Estimated by a model fitted to DFT

[ML-r2SCAN+rVV10] Pnma Sb2Se3(101) on F-43m SiGe(110): W_sep = 0.82 J/m²